Q: What does ML-r²SCAN give for ZnCa2(PO4)2 [R-3m] (at 300 K)?
A: The phonon thermal conductivity of the isotopically pure crystal is 1.89 W/(m K).

Q: What does ML-r2SCAN+rVV10 give for ZnAs2 [P41212] (at 300 K)?
A: The phonon thermal conductivity of the isotopically pure crystal is 11.2 W/(m K).

Q: What does ML-r2SCAN+rVV10 give for LaZnInTe3 [P1] (temperature: 300)?
A: The κL (avg., isotopically pure, 300 K, r2SCAN-BTE) is 0.52 W/(m K).

Task: estimate the ML-r²SCAN result for AgP2 [P21/c] (at 300 K).
Answer: phonon thermal conductivity of the isotopically pure crystal 1.18 W/(m K)

Q: What does ML-r2SCAN+rVV10 give for Cs2TlYBr6 [P21/c] (temperature: 300)?
A: The κL (avg., isotopically pure, 300 K, r2SCAN-BTE) is 0.265 W/(m K).

Q: What does ML-r²SCAN give for Tl2MoSe4 [C2] (at 300 K)?
A: The phonon thermal conductivity of the isotopically pure crystal is 0.33 W/(m K).

Task: estimate the ML-r²SCAN result for C7H5O2Cl [P-1] (at 300 K).
Answer: phonon thermal conductivity of the isotopically pure crystal 1.71 W/(m K)

Q: What does ML-r2SCAN+rVV10 give for LiBTeO5 [P-1] (at 300 K)?
A: The phonon thermal conductivity of the isotopically pure crystal is 9.3 W/(m K).

Q: What does ML-r²SCAN give for CaHf2NiB4O12 [P1] (temperature: 300)?
A: The κL (avg., isotopically pure, 300 K, r2SCAN-BTE) is 5.3 W/(m K).

Q: What does ML-r²SCAN give for RbScS2 [R-3m]?
A: The κL (avg., isotopically pure, 300 K, r2SCAN-BTE) is 4.5 W/(m K).

Task: estimate the ML-r²SCAN result for Rb3Na(SeO3)2 [P-3m1] (at 300 K).
Answer: phonon thermal conductivity of the isotopically pure crystal 1.15 W/(m K)

Q: What does ML-r²SCAN give for Cs4ZnSnBi2Te2 [C2/m]?
A: The κL (avg., isotopically pure, 300 K, r2SCAN-BTE) is 0.35 W/(m K).

Task: estimate the ML-r²SCAN result for Ra4Mg4Mo3S12O4 [Fm-3m] (at 300 K).
Answer: phonon thermal conductivity of the isotopically pure crystal 1.27 W/(m K)

Q: What does ML-r²SCAN give for Fe3CrV2(PO4)6 [P1] (at 300 K)?
A: The phonon thermal conductivity of the isotopically pure crystal is 3.5 W/(m K).

Q: What does ML-r²SCAN give for Ca5SnSi2O8I4 [P2] (temperature: 300)?
A: The κL (avg., isotopically pure, 300 K, r2SCAN-BTE) is 0.72 W/(m K).

Task: estimate the ML-r²SCAN result for SrCa2La2SiO8 [P21/c] (at 300 K).
Answer: phonon thermal conductivity of the isotopically pure crystal 1.72 W/(m K)